Machine-learning estimates, not calculations

ML-r²SCAN+rVV10 predicts that Ba4Sb2O(001) on a Bi2SiO5(100) substrate has a work of separation of 1.46 J m⁻². ML-r²SCAN+rVV10 gives Ti3AlC(110) on a Na(110) substrate a work of separation of 1.35 J m⁻². ML-r²SCAN+rVV10 predicts that PdAs2(111) on a TiAl(101) substrate has a work of separation of 2.86 J m⁻². ML-r²SCAN+rVV10 gives KHgF3(100) on a polar orthorhombic ZrO2(100) substrate a work of separation of 1.76 J m⁻². ML-r²SCAN+rVV10 predicts that SnTe(110) on a BeSiN2(010) substrate has a work of separation of 0.73 J m⁻². ML-r²SCAN+rVV10 gives CaF2(111) on a Sr2ZnN2(001) substrate a work of separation of 0.43 J m⁻². ML-r²SCAN+rVV10 gives HfC(001) (rock salt structure) covered by Pd(001) (remark: this method has passed no lab check, and failed one on pairs that react) a work of separation of 3.15 J m⁻². ML-r²SCAN+rVV10 gives P63/mmc Co(0001) on I4/mcm Nb5Si3(110) a work of separation of 4.02 J m⁻². ML-r²SCAN+rVV10 gives Au(110) on a wurtzite CuI(10-10) substrate (remark: this method failed a lab check: work of separation) a work of separation of 1.1 J m⁻². ML-r²SCAN+rVV10 gives Gd2BiO2(001) on an α-W(110) substrate a work of separation of 3.53 J m⁻². ML-r²SCAN+rVV10 predicts that V(110) on a CaPtF6(01-12) substrate (remark: this method failed a lab check: work of separation) has a work of separation of 5.04 J m⁻². ML-r²SCAN+rVV10 gives Tb(0001) on a BeSe(111)A substrate (remark: this method failed a lab check: work of separation) a work of separation of 2.06 J m⁻². ML-r²SCAN+rVV10 predicts that P-4m2 CdZnTe2(112) [zincblende (110)] on C2/m BaBiO3(10-1) has a work of separation of 0.92 J m⁻². ML-r²SCAN+rVV10 predicts that Pm-3m YZn(100) on I4/mmm Ba4As2O(110) (remark: this method failed a lab check: work of separation) has a work of separation of 1.1 J m⁻². ML-r²SCAN+rVV10 gives LaRh(010) on a ScAl3(110) substrate a work of separation of 2.29 J m⁻². ML-r²SCAN+rVV10 gives CaSO4(100) on a RbSmO2(0001) substrate a work of separation of 0.38 J m⁻².